Machine-learning estimates, not calculations

hexagonal BaAg5(0001) deposited on antifluorite sodium telluride (111) was studied in ML-r²SCAN+rVV10 (remark: this method failed a lab check: work of separation), where its work of separation equals 0.49 J/m².
cubic Laves phase PrPt2(100) deposited on tetragonal barium peroxide (001) was studied in ML-r²SCAN+rVV10 (remark: this method failed a lab check: work of separation), where its work of separation equals 2.11 J/m².
Within ML-r²SCAN+rVV10, Fm-3m Cu(111) on P63/mmc Ti2GaN(0001) is found to have a work of separation of 4.29 J/m².
Within ML-r²SCAN+rVV10, tetragonal titanium diantimonide (101) deposited on cubic cadmium fluoride (111) (remark: this method failed a lab check: work of separation) is found to have a work of separation of 1.09 J/m².
Within ML-r²SCAN+rVV10, rock-salt protactinium nitride (100) deposited on cubic carbon(110) (remark: this method failed a lab check: work of separation) is found to have a work of separation of 3.82 J/m².
Within ML-r²SCAN+rVV10, Fm-3m Pb(111) on P63mc BeO(10-10) (remark: this method failed a lab check: work of separation) is found to have a work of separation of 0.46 J/m².
Within ML-r²SCAN+rVV10, cubic cesium hexafluorogermanate (110) deposited on cubic rubidium calcium fluoride (110) is found to have a work of separation of 0.42 J/m².
CsCl-type NdHg(100) deposited on tetragonal barium tungstate (001) was studied in ML-r²SCAN+rVV10 (remark: this method failed a lab check: work of separation), where its work of separation equals 1.21 J/m².
orthorhombic nickel germanide (011) deposited on tetragonal pentaniobium trisilicide (110) was studied in ML-r²SCAN+rVV10, where its work of separation equals 3.39 J/m².
Within ML-r²SCAN+rVV10, R-3m Sr2NI(11-20) on Fd-3m Ge(111) is found to have a work of separation of 1.21 J/m².
hexagonal Nb2AlC(0001) deposited on hexagonal CaAgP(10-10) was studied in ML-r²SCAN+rVV10 (remark: this method failed a lab check: work of separation), where its work of separation equals 3.41 J/m².
Within ML-r²SCAN+rVV10, rhombohedral La4Ti3O12(10-14) deposited on tetragonal strontium molybdate (001) is found to have a work of separation of 0.97 J/m².